These calculated values have been blurred a little, so none is exact

When the F_O–F_O center in sinoite (disilicon dinitride oxide) is calculated with approximate DFT-HSE06, the (2+/0) CTL below the CBM is 2.9 eV.